RbAg2Cd2Cl7 (I4/mmm, #139) was studied in ML-r²SCAN+rVV10 shifted to the HSE06 gap, where its refractive index at 589 nm equals 1.90.
Within ML-r²SCAN+rVV10, LiGaGeSe4 (I-4, #82) is found to have a cohesive energy with spin-orbit coupling of 3.42 eV/atom.
the CdxMg1−xTe (x = 0.375)–CdxMg1−xTe (x = 0.5) heterointerface on a (001) Hg0.125Cd0.875Te substrate was studied in ML-HSE06 with spin–orbit coupling, where its predicted first layer's gap equals 2.24 eV.
Zr5NbIr6 (Immm, #71) was studied in ML-r²SCAN, where its interband ε2 (0.5 eV) equals 57.